Surrogate-model predictions

| Crystal | Space group | System | Functional | Result |
|---|---|---|---|---|
| monoclinic HfO2 | P21/c | complex of interstitial Cu and one Cu atom in an interstitial position at nearest-neighbour separation | ML-estimated HSE06 | equilibrium binding energy at the conduction band's bottom 0.46 eV |
| c-Si | - | Mn interstitial paired with substitutional Ag on the Si site at nearest-neighbour distance | ML-estimated HSE06 | binding energy (positive if they attract) (Ag_Si(-1) + Mn_i(+1) → Ag_Si–Mn_i(0)) 1.86 eV |
| 4H-SiC | P63mc | Be_i-Cu_i pair | ML-estimated HSE06 | pair binding energy at total charge +3 -0.59 eV |